ML estimates for real and hypothetical materials (not simulated directly)

We ran ML-r2SCAN+rVV10 with HSE06 band edges on a Cd monovacancy (V_{Cd}) in cubic MgCd3S4 (No. 215) (at the defect's most favorable μ limit) (remark: further charges may be stable) and found that its formation energy ΔEf with the Fermi level at the center of the bandgap is 2.32 eV.

We ran ML-DFT (r2SCAN) on Cu and La on each other's sites in La3CuC (Pm-3m) (charge: 0) and found that its total energy change on exchanging the positions of two nearby atoms is 2.55 eV.

When Hf5Si3 on CdZnTe2(110) is calculated with ML-DFT (r2SCAN), the interfacial energy γ is 0.80 J/m².

We ran ML-DFT (r2SCAN) on the (10-1) surface of Lu3Bi2O5Br5 (P21/m) and found that its valence band maximum below the vacuum level is 6.89 eV.